Rough figures, taken from calculations and perturbed at random.

This section concerns VB(010) (Cmcm) covered by Sb2Te(0001) (P-3m1), whose work of interfacial separation in approximate r2SCAN+rVV10 is 2.37 J/m2.
For AlAs(110) (F-43m) covered by BiPO4(10-10) (P3121), the work of interfacial separation expected from approximate r2SCAN+rVV10 is 1.04 J/m2.
In this work, the work of interfacial separation for Mg3Sb2(0001) (P-3m1) covered by LiBr(100) (Fm-3m) at the approximate r2SCAN+rVV10 level is 0.32 J/m2.
For Co2FeSi(111) (Fm-3m) covered by HfB2(0001) (P6/mmm), we find the approximate r2SCAN+rVV10 work of interfacial separation to be about 4.63 J/m2.
We report the approximate r2SCAN+rVV10 work of interfacial separation for YPt2(100) (Fd-3m) covered by LaSe(100) (Fm-3m) as 1.8 J/m2.
